Rough figures, taken from calculations and perturbed at random.

As for the complex formed by the Mo vacancy and the S vacancy (V_Mo–V_S) in molybdenite (molybdenum disulfide) (P63/mmc, No. 194), the binding energy E_b (neutral pair from neutral constituents, energy released on pairing) with approximate HSE06 comes out at 2.56 eV.
In the approximate HSE06 description of the complex formed by C substituting for O and Hf substituting for Si (C_O–Hf_Si) in quartz (silica) (P3221, No. 154), the binding energy E_b (neutral pair from neutral constituents, energy released on pairing) is -0.2 eV.
In the approximate HSE06 description of C on N's site next to Hf on Si's site in β-Si3N4 (P63/m), the binding energy E_b (neutral pair from neutral constituents, energy released on pairing) is about -0.6 eV.
Using approximate HSE06, we find that the binding energy E_b (neutral pair from neutral constituents, energy released on pairing) for the complex formed by Ti substituting for Ga and the Ga vacancy (Ti_Ga–V_Ga) in β-gallium oxide (C2/m, No. 12) (remark: v_Ga can rearrange into a lower defect) is about 3.44 eV.
Approximate HSE06 predicts the binding energy E_b (neutral pair from neutral constituents, energy released on pairing) for the complex formed by substitutional Sn and the C interstitial (Sn_Si–C_i) in diamond cubic silicon (Fd-3m, No. 227) to be about 0.3 eV.
Based on approximate HSE06, the binding energy E_b (neutral pair from neutral constituents, energy released on pairing) for the complex formed by Si substituting for Ga and the In vacancy (Si_Ga–V_In) in monoclinic IGZO (P2/m, No. 10, chemically ordered alloy) (remark: Si_Ga–v_In(0) can rearrange into a lower defect; Si_Ga–v_In can rearrange into a lower defect; the host may rearrange around v_In(0)) is estimated at about 2.1 eV.
We consider the complex formed by Mg substituting for Hf and Mg substituting for Hf (Mg_Hf–Mg_Hf) in monoclinic HZO (Pc, No. 7, chemically ordered alloy) (remark: the host may rearrange around Mg_Hf–Mg_Hf(0); the host may rearrange around Mg_Hf(0)), for which the approximate HSE06 binding energy E_b (neutral pair from neutral constituents, energy released on pairing) is about 2.08 eV.
Property: binding energy E_b (neutral pair from neutral constituents, energy released on pairing); system: the complex formed by Si substituting for Ga and Sn substituting for In (Si_Ga–Sn_In) in CuAu-I ordered GaInAs2 (P-4m2, No. 115, chemically ordered alloy); approximate HSE06 value: about -0.1 eV.
At the approximate HSE06 level, the binding energy E_b (neutral pair from neutral constituents, energy released on pairing) for the complex formed by Hf substituting for In and Sn substituting for Ga (Hf_In–Sn_Ga) in monoclinic IGZO (P2/m, No. 10, chemically ordered alloy) (remark: Hf_In–Sn_Ga(+2) can rearrange into a lower defect) is -0.37 eV.
Note that the approximate HSE06 binding energy E_b (neutral pair from neutral constituents, energy released on pairing) for the complex formed by substitutional Pt and substitutional Se (Pt_Si–Se_Si) in diamond cubic silicon is 1.53 eV.
Modelling the complex formed by Al substituting for Hf and Sr substituting for Hf (Al_Hf–Sr_Hf) in monoclinic hafnium oxide (remark: the host may rearrange around Al_Hf–Sr_Hf(0); the host may rearrange around Sr_Hf(0)) with approximate HSE06, one finds that the binding energy E_b (neutral pair from neutral constituents, energy released on pairing) is about 1.45 eV.
Within the approximate HSE06 approximation, the binding energy E_b (neutral pair from neutral constituents, energy released on pairing) for La on Al's site next to a vacancy of O in α-Al2O3 (R-3c) takes the value 0.90 eV.
If you need the binding energy E_b (neutral pair from neutral constituents, energy released on pairing) for the complex formed by Zn substituting for In and Zn substituting for In (Zn_In–Zn_In) in cubic indium oxide, approximate HSE06 gives about 2.1 eV.
For the binding energy E_b (neutral pair from neutral constituents, energy released on pairing) for the complex formed by Al substituting for Hf and Sr substituting for Hf (Al_Hf–Sr_Hf) in monoclinic hafnium oxide (remark: the host may rearrange around Al_Hf–Sr_Hf(0); the host may rearrange around Sr_Hf(0)), the approximate HSE06 value is about 1.25 eV.
The approximate HSE06 functional places the binding energy E_b (neutral pair from neutral constituents, energy released on pairing) for Ge on Ga's site next to N on O's site in beta-Ga2O3 (C2/m) at 2.76 eV.
Within approximate HSE06, the binding energy E_b (neutral pair from neutral constituents, energy released on pairing) for the complex formed by P substituting for Si and the O vacancy (P_Si–V_O) in low quartz (silica) comes to 1.3 eV.
